Machine-learning estimates, not calculations

Q: What does surrogate HSE give for Ba at the Ga position next to Ca at the In position (BaGa–CaIn) in CuAu-type In$_{0.5}$Ga$_{0.5}$As (long-range-ordered alloy)?
A: The binding energy (> 0 is attractive) for Ba$_{\mathrm{Ga}}^{+1}$ + Ca$_{\mathrm{In}}^{-1}$ + h⁺ → (Ba$_{\mathrm{Ga}}$-Ca$_{\mathrm{In}}$)$^{+1}$ is 0.43 eV.

Task: estimate the ML-HSE result for Li at the Hf position next to Na at the Zr position (LiHf–NaZr) in ordered Hf$_{0.5}$Zr$_{0.5}$O$_2$ [Pc] (long-range-ordered alloy).
Answer: binding energy (> 0 is attractive) for Fermi level at the conduction band minimum -1.14 eV

Task: estimate the ML-estimated HSE result for substitutional Y next to Mn at an interstitial site (Y$_{\mathrm{Si}}$–Mn$_{\mathrm{i}}$) in diamond cubic silicon [Fd$\bar{3}$m].
Answer: binding energy (> 0 is attractive) for Y$_{\mathrm{Si}}^{-1}$ + Mn$_{\mathrm{i}}^{+1}$ → (Y$_{\mathrm{Si}}$-Mn$_{\mathrm{i}}$)$^{0}$ 1.02 eV

Task: estimate the ML-estimated HSE result for Ca at the Zn position next to Li at the Zn position (CaZn–LiZn) in zincite (zinc oxide).
Answer: binding energy (> 0 is attractive) for Ca$_{\mathrm{Zn}}^{0}$ + Li$_{\mathrm{Zn}}^{-1}$ → (Ca$_{\mathrm{Zn}}$-Li$_{\mathrm{Zn}}$)$^{-1}$ 0.02 eV

Q: What does estimated HSE give for C at the In position next to Nb at the In position (CIn–NbIn) in zinc-blende indium phosphide?
A: The binding energy (> 0 is attractive) for C$_{\mathrm{In}}^{+1}$ + Nb$_{\mathrm{In}}^{+2}$ → (C$_{\mathrm{In}}$-Nb$_{\mathrm{In}}$)$^{+3}$ is -0.2 eV.

Q: What does ML-HSE give for C at the O position next to Co at an interstitial site (C$_{\mathrm{O}}$–Co$_{\mathrm{i}}$) in tetragonal tin monoxide?
A: The binding energy (> 0 is attractive) for C$_{\mathrm{O}}^{0}$ + Co$_{\mathrm{i}}^{+2}$ → (C$_{\mathrm{O}}$-Co$_{\mathrm{i}}$)$^{+2}$ is 0.7 eV.

Q: What does estimated HSE give for N on O's site next to P on Ga's site in β-Ga2O3 [C2/m]?
A: The binding energy (> 0 is attractive) for N$_{\mathrm{O}}^{0}$ + P$_{\mathrm{Ga}}^{+2}$ → (N$_{\mathrm{O}}$-P$_{\mathrm{Ga}}$)$^{+2}$ is 0.16 eV.

Task: estimate the ML-predicted HSE result for Cl on S's site next to interstitial N in 2H-MoS2 [P63/mmc].
Answer: binding energy (> 0 is attractive) for Cl$_{\mathrm{S}}^{+1}$ + N$_{\mathrm{i}}^{+1}$ → (Cl$_{\mathrm{S}}$-N$_{\mathrm{i}}$)$^{+2}$ -0.24 eV

Task: estimate the ML-HSE result for Ge at the B position next to Li at the B position (GeB–LiB) in h-boron nitride.
Answer: binding energy (> 0 is attractive) for Ge$_{\mathrm{B}}^{+1}$ + Li$_{\mathrm{B}}^{0}$ → (Ge$_{\mathrm{B}}$-Li$_{\mathrm{B}}$)$^{+1}$ 1.23 eV

Q: What does estimated HSE give for S at the O position next to Zr at the Ge position (SO–ZrGe) in α-quartz germania?
A: The binding energy (> 0 is attractive) for S$_{\mathrm{O}}^{+2}$ + Zr$_{\mathrm{Ge}}^{+1}$ → (S$_{\mathrm{O}}$-Zr$_{\mathrm{Ge}}$)$^{+3}$ is 1.27 eV.

Task: estimate the ML-estimated HSE result for Ga on Zr's site next to interstitial N in ZrSiO4 [I41/amd].
Answer: binding energy (> 0 is attractive) for Ga$_{\mathrm{Zr}}^{-1}$ + N$_{\mathrm{i}}^{0}$ → (Ga$_{\mathrm{Zr}}$-N$_{\mathrm{i}}$)$^{-1}$ 0.58 eV

Task: estimate the surrogate HSE result for Mo at the Hf position next to Sr at the Hf position (MoHf–SrHf) in monoclinic hafnia [P2$_1$/c].
Answer: binding energy (> 0 is attractive) for Mo$_{\mathrm{Hf}}^{+2}$ + Sr$_{\mathrm{Hf}}^{0}$ → (Mo$_{\mathrm{Hf}}$-Sr$_{\mathrm{Hf}}$)$^{+2}$ 0.23 eV